Ag<sub>Si</sub> in MgSiO<sub>3</sub> orthopyroxene (in the growth regime where the defect forms most readily) was studied in ML-r2SCAN with HSE06 band edges (remark: further charges may be stable), where its ΔH<sub>f</sub> (E<sub>F</sub> = E<sub>VBM</sub> + E<sub>g</sub>/2) equals 3.5 eV. K<sub>Be</sub> in Be<sub>4</sub>Pt<sub>2</sub>HfTiO<sub>12</sub> (space group P-3m1) was studied in an ML model of the study of a defect (r2SCAN+rVV10, against HSE06's band edges, with one trapped carrier's self-interaction removed) (remark: further charges may be stable), where its defect formation energy E<sub>f</sub> (E<sub>F</sub> at midgap, most favorable chemical potentials) equals 4.1 eV. Within an ML model of the study of a defect (r2SCAN, against HSE06's band edges), H<sub>i</sub> in ZnMoO<sub>4</sub> (space group C2/m) (remark: further charges may be stable) is found to have a defect formation energy E<sub>f</sub> (E<sub>F</sub> at midgap, most favorable chemical potentials) of 0.3 eV. Within ML-r2SCAN with HSE06 band edges, V<sub>Ra</sub> in Ra<sub>3</sub>Y<sub>4</sub>O<sub>9</sub> (space group R32) (in the growth regime where the defect forms most readily) (remark: further charges may be stable) is found to have a ΔH<sub>f</sub> (E<sub>F</sub> = E<sub>VBM</sub> + E<sub>g</sub>/2) of -0.1 eV. Within ML-r2SCAN with HSE06 band edges, O<sub>i</sub> in KHf<sub>2</sub>(PO<sub>4</sub>)<sub>3</sub> (space group R-3c) (in the growth regime where the defect forms most readily) (remark: further charges may be stable) is found to have a ΔH<sub>f</sub> (E<sub>F</sub> = E<sub>VBM</sub> + E<sub>g</sub>/2) of 2.6 eV. H<sub>i</sub> in ZnO (space group P6<sub>3</sub>mc) was studied in an ML model of the study of a defect (r2SCAN, against HSE06's band edges, with one trapped carrier's self-interaction removed) (remark: further charges may be stable), where its defect formation energy E<sub>f</sub> (E<sub>F</sub> at midgap, most favorable chemical potentials) equals 0.6 eV. Within an ML model of the study of a defect (r2SCAN, against HSE06's band edges), F<sub>S</sub> in Cd<sub>4</sub>OS<sub>3</sub> (space group Pmn2<sub>1</sub>) (remark: further charges may be stable) is found to have a defect formation energy E<sub>f</sub> (E<sub>F</sub> at midgap, most favorable chemical potentials) of -0.2 eV. Ca vacancy in CaMg(PbO3)2 (space group Cc) (in the growth that favours it most) was studied in ML-r2SCAN with HSE06 band edges (remark: further charges may be stable), where its ΔH<sub>f</sub> (E<sub>F</sub> = E<sub>VBM</sub> + E<sub>g</sub>/2) equals 3.4 eV. Within ML-r2SCAN with HSE06 band edges, N<sub>Se</sub> in Cu<sub>2</sub>GaAlSe<sub>4</sub> (space group I-42m) (in the growth regime where the defect forms most readily) (remark: further charges may be stable) is found to have a ΔH<sub>f</sub> (E<sub>F</sub> = E<sub>VBM</sub> + E<sub>g</sub>/2) of 2.2 eV. Mg<sub>Ga</sub> in Ba<sub>2</sub>SrGa<sub>4</sub>O<sub>9</sub> (space group P-1) (in the growth regime where the defect forms most readily) was studied in ML-r2SCAN with HSE06 band edges (remark: further charges may be stable), where its ΔH<sub>f</sub> (E<sub>F</sub> = E<sub>VBM</sub> + E<sub>g</sub>/2) equals 0.6 eV. N<sub>O</sub> in BaZn<sub>2</sub>(PO<sub>4</sub>)<sub>2</sub> (space group P2<sub>1</sub>/c) (in the growth regime where the defect forms most readily) was studied in ML-r2SCAN with HSE06 band edges (remark: further charges may be stable), where its ΔH<sub>f</sub> (E<sub>F</sub> = E<sub>VBM</sub> + E<sub>g</sub>/2) equals 2.3 eV. Co<sub>i</sub> in PbGeO<sub>4</sub> (space group Cmmm) was studied in an ML model of the study of a defect (r2SCAN, against HSE06's band edges) (remark: further charges may be stable), where its defect formation energy E<sub>f</sub> (E<sub>F</sub> at midgap, most favorable chemical potentials) equals -0.2 eV. V<sub>F</sub> in BaSiF<sub>6</sub> (space group P-3m1) (in the growth regime where the defect forms most readily) was studied in ML-r2SCAN with HSE06 band edges (remark: further charges may be stable), where its ΔH<sub>f</sub> (E<sub>F</sub> = E<sub>VBM</sub> + E<sub>g</sub>/2) equals 0.4 eV. V<sub>Mg</sub> in Mg<sub>5</sub>ZnO<sub>6</sub> (space group C2/m) (in the growth regime where the defect forms most readily) was studied in ML-r2SCAN with HSE06 band edges (remark: further charges may be stable), where its ΔH<sub>f</sub> (E<sub>F</sub> = E<sub>VBM</sub> + E<sub>g</sub>/2) equals 0.5 eV. Within ML-r2SCAN with HSE06 band edges, C<sub>As</sub> in RuAs<sub>2</sub> (space group Pa-3) (in the growth regime where the defect forms most readily) (remark: further charges may be stable) is found to have a ΔH<sub>f</sub> (E<sub>F</sub> = E<sub>VBM</sub> + E<sub>g</sub>/2) of 3.5 eV. Within ML-r2SCAN+rVV10 with HSE06 band edges, Mg<sub>Ag</sub> in Cs<sub>4</sub>TaIn<sub>9</sub>Ag<sub>2</sub>S<sub>19</sub> (space group Ama2) (in the growth regime where the defect forms most readily) (remark: further charges may be stable) is found to have a ΔH<sub>f</sub> (E<sub>F</sub> = E<sub>VBM</sub> + E<sub>g</sub>/2) of 0.4 eV. Within an ML model of the study of a defect (r2SCAN, against HSE06's band edges), Zn<sub>Ga</sub> in GaTaO<sub>4</sub> (space group Pnc2) (remark: further charges may be stable) is found to have a defect formation energy E<sub>f</sub> (E<sub>F</sub> at midgap, most favorable chemical potentials) of 0.5 eV. Within ML-r2SCAN with HSE06 band edges, O<sub>F</sub> in K<sub>5</sub>La<sub>2</sub>Si<sub>4</sub>O<sub>13</sub>F (space group P2<sub>1</sub>/m) (in the growth regime where the defect forms most readily) (remark: further charges may be stable) is found to have a ΔH<sub>f</sub> (E<sub>F</sub> = E<sub>VBM</sub> + E<sub>g</sub>/2) of -0.1 eV. Within an ML model of the study of a defect (r2SCAN, against HSE06's band edges), N<sub>S</sub> in Cd<sub>3</sub>Ga<sub>2</sub>S<sub>6</sub> (space group Fdd2) (remark: further charges may be stable) is found to have a defect formation energy E<sub>f</sub> (E<sub>F</sub> at midgap, most favorable chemical potentials) of 2.5 eV. Within ML-r2SCAN with HSE06 band edges, Ag<sub>i</sub> in Ba<sub>2</sub>ZnGe<sub>2</sub>O<sub>7</sub> (space group P-42<sub>1</sub>m) (in the growth regime where the defect forms most readily) (remark: further charges may be stable) is found to have a ΔH<sub>f</sub> (E<sub>F</sub> = E<sub>VBM</sub> + E<sub>g</sub>/2) of 1.5 eV. H<sub>i</sub> in ScInTe<sub>3</sub> (space group Cmc2<sub>1</sub>) (in the growth regime where the defect forms most readily) was studied in ML-r2SCAN+rVV10 with HSE06 band edges (remark: further charges may be stable), where its ΔH<sub>f</sub> (E<sub>F</sub> = E<sub>VBM</sub> + E<sub>g</sub>/2) equals 1.7 eV. Bi<sub>P</sub> in Cu<sub>3</sub>POSe<sub>3</sub> (space group Cm) was studied in an ML model of the study of a defect (r2SCAN, against HSE06's band edges) (remark: further charges may be stable), where its defect formation energy E<sub>f</sub> (E<sub>F</sub> at midgap, most favorable chemical potentials) equals 1.7 eV. Zn<sub>In</sub> in pyrochlore In<sub>2</sub>Ru<sub>2</sub>O<sub>7</sub> was studied in an ML model of the study of a defect (r2SCAN, against HSE06's band edges, with one trapped carrier's self-interaction removed) (remark: further charges may be stable), where its defect formation energy E<sub>f</sub> (E<sub>F</sub> at midgap, most favorable chemical potentials) equals 0.8 eV. Within ML-r2SCAN with HSE06 band edges, V<sub>Cs</sub> in CsP<sub>2</sub> (space group P4<sub>3</sub>2<sub>1</sub>2) (in the growth regime where the defect forms most readily) (remark: further charges may be stable) is found to have a ΔH<sub>f</sub> (E<sub>F</sub> = E<sub>VBM</sub> + E<sub>g</sub>/2) of 0.5 eV.